Approximate values from a learned model for known or invented materials

Task: estimate the ML-HSE06 result for Al_Te in chalcopyrite AgAlTe₂ (remark: further charges may be stable).
Answer: acceptor ionization energy (0/-) 1.04 eV

Q: What does ML-r²SCAN give for Tl₂Fe₄O₉ (space group P3c1, no. 158)?
A: The estimated band gap Eg is 0.79 eV.

Q: What does ML-r²SCAN give for YMgF₅ (space group C2/c, no. 15)?
A: The modulus of rigidity (G) is 43.2 GPa.

Q: What does ML-r²SCAN give for WZnIn (space group P63/mmc)?
A: The intrinsic resistivity at 300 K is 27.2 μΩ·cm.

Task: estimate the ML-HSE06 with spin–orbit coupling result for the CdSe/Al₀.₁₂₅Ga₀.₈₇₅As₀.₀₆₂₅Sb₀.₉₃₇₅ interface, coherently strained to (001)-oriented InP (remark: this method failed a lab check).
Answer: valence band step from Al₀.₁₂₅Ga₀.₈₇₅As₀.₀₆₂₅Sb₀.₉₃₇₅ to CdSe -1.49 eV

Q: What does ML-r²SCAN+rVV10 with HSE06 band edges give for Cu₃Au(111) on a ZnGeN₂(120) substrate (remark: this method failed a lab check)?
A: The ΦBn is 1.53 eV.

Task: estimate the ML-r²SCAN result for Li₆SeF₁₂ (space group R3̄, no. 148).
Answer: estimated band gap Eg 3.53 eV

Task: estimate the ML-r²SCAN result for amorphous B₅₄Si₁₉N₁₆C₁₁ (2.217 g/cm3) (remark: a learned potential made the glass).
Answer: zero-frequency dielectric constant 14.0

Task: estimate the ML-HSE06 result for amorphous Si₁₇Te₂₈Se₅₅ (at.%) (remark: a learned potential made the glass).
Answer: estimated bandgap without tail states 1.93 eV

Task: estimate the ML-r²SCAN result for Vac_Sc⁰ in Sc₂VPd₉ (space group P4/mmm, no. 123) (Sc-rich).
Answer: formation enthalpy 4.47 eV

Q: What does ML-r²SCAN give for Au in Al at 650 K?
A: The intergranular segregation free energy is -0.44 eV.

Q: What does ML-r²SCAN give for Y₆Pt₁₃Pd₄ (space group Im3̄m, no. 229)?
A: The mean linear CTE at 300 K is 10.2 ×10⁻⁶ K⁻¹.

Q: What does ML-r²SCAN+U give for CuCdO₂ (space group I4₁/a, no. 88)?
A: The estimated band gap Eg is 0.96 eV.

Task: estimate the ML-r²SCAN+rVV10 result for Cu₇Zn₄Pd (space group P1̄, no. 2).
Answer: estimated band gap Eg 0.00 eV

Q: What does ML-HSEsol give for K₇Pb₄AgI₁₆ (space group Pm, no. 6)?
A: The heat of formation is -1.15 eV/atom.

Task: estimate the ML-r²SCAN result for TbTiVGe₃N₈ (space group P2₁2₁2₁, no. 19).
Answer: Tr(κL)/3 of the isotopically pure material at 300 K (BTE, r2SCAN functional) 4.4 W/mK